Surrogate-model predictions

* α-quartz SiO2 in P3221, Ba on Si's site next to Zr on Si's site: ML-HSE06 pairing energy ((Ba_Si–Zr_Si)^{2-} formed from Ba_Si^{2-} + Zr_Si^{0}, positive = bound) 0.23 eV
* 4H-silicon carbide, Sb-Se pair (Sb_Si–Se_C): surrogate HSE06 pairing energy ((Sb_Si–Se_C)^{1+} formed from Sb_Si^{1+} + Se_C^{0}, positive = bound) 0.27 eV
* beta-Ga2O3 in C2/m, N on O's site next to interstitial Be: surrogate HSE06 pairing energy (neutral pair from neutral constituents, positive = bound) 3.13 eV
* sapphire (alumina), Ca-Fe pair (Ca_Al–Fe_Al): ML-estimated HSE06 pairing energy (Fermi energy at the conduction band edge, positive = bound) -0.65 eV
* monoclinic ZrO2 in P21/c, Zn on Zr's site next to a vacancy of O: ML-HSE06 pairing energy ((Zn_Zr–V_O)^{2-} formed from Zn_Zr^{2-} + V_O^{0}, positive = bound) 0.89 eV
* diamond cubic silicon in Fd-3m, Ga-P pair (Ga_Si–P_Si): estimated HSE06 pairing energy ((Ga_Si–P_Si)^{0} formed from Ga_Si^{1-} + P_Si^{1+}, positive = bound) 0.78 eV
* monoclinic hafnium oxide in P2_1/c, vacancy-Co pair (V_Hf–Co_i): ML-HSE06 pairing energy ((V_Hf–Co_i)^{1-} formed from V_Hf^{3-} + Co_i^{2+}, positive = bound) 4.54 eV